Task: estimate the ML model of a dielectric-dependent hybrid with spin–orbit coupling result for LaGa0.75Sc0.25O3/Sr0.5Pb0.5Zr0.25Sn0.75O3 on SrZr0.25Ti0.75O3(001) (remark: this method failed a lab check).
Answer: valence band discontinuity ΔEv (positive if higher in the first layer) -0.62 eV

Task: estimate the ML model of a dielectric-dependent hybrid with spin–orbit coupling result for the junction between SrTi0.25Sn0.75O3 and KTaO3 on a (001) PbZr0.5Hf0.5O3 substrate (remark: this method failed a lab check).
Answer: valence band discontinuity ΔEv (positive if higher in the first layer) -0.34 eV

Q: What does an ML model of a dielectric-dependent hybrid with spin–orbit coupling give for the junction between BiGaO3 and Ca0.5Ba0.5SnO3 on a (001) LaAl0.75Ga0.25O3 substrate (remark: this method failed a lab check)?
A: The valence band discontinuity ΔEv (positive if higher in the first layer) is 1.74 eV.

Task: estimate the ML model of a dielectric-dependent hybrid with spin–orbit coupling result for the junction between KTaO3 and BaSnO3 on a (001) YAl0.25Lu0.75O3 substrate (remark: this method failed a lab check).
Answer: valence band discontinuity ΔEv (positive if higher in the first layer) 0.38 eV